Machine-learning estimates for real and hypothetical materials (not calculations)

When Mo₃Ni₂C [P4₁32, no. 213] is calculated with ML-r²SCAN, the compression modulus is 291 GPa. We ran ML-r²SCAN+rVV10 with HSE06 band edges on Fm-3m CsH(100) on F-43m ZnSe(100) and found that its valence-band edge of CsH above that of ZnSe is -0.3 eV. When PbGe₂OSe₂ [Pnma, no. 62] (temperature: 300) is calculated with ML-r²SCAN+rVV10, the average lattice thermal conductivity κ_L at 300 K without isotope scattering (Boltzmann transport equation, r2SCAN) is 1.5 W/(m K). We ran ML-HSE06+SOC on Si0.65625Ge0.34375/Si0.5625Ge0.4375 on GaAs(001) (remark: this method failed a lab check) and found that its valence-band edge of Si₀.₆₅₆₂₅Ge₀.₃₄₃₇₅ above that of Si₀.₅₆₂₅Ge₀.₄₃₇₅ is 0.0 eV. We ran ML-r²SCAN+rVV10 with HSE06 band edges on RuAl(110) on HfSiO4(100) (zircon structure) and found that its electron Schottky barrier is 2.7 eV. We ran ML-r²SCAN on BaPdF6 [R-3] and found that its m_e* is 5 m_e. We ran ML-HSE06 on Li₂SrNpO₈ [C2, no. 5] and found that its predicted energy gap is 3.0 eV. We ran ML-r²SCAN+rVV10 with HSE06 band edges on P63/mmc LiO(11-20) on Pnma Sb2Se3(100) and found that its valence-band edge of LiO above that of Sb₂Se₃ is -1.0 eV. When IrZnIn [Pmmm] is calculated with ML-r²SCAN, the formation enthalpy is -0.3 eV per atom. We ran ML-HSE06 on WPS₂ [P4₁2₁2, no. 92] and found that its formation enthalpy is -0.5 eV per atom. When a dilute solid solution of osmium in Ir [Fm3̄m, no. 225] is calculated with ML-r²SCAN, the dissolution energy from the elemental solute is 0.0 eV. When Mg2CdZn2S5 [I-4m2] (at 300 K) is calculated with ML-r²SCAN, the isotopically pure κ_ph is 10 W/(m K).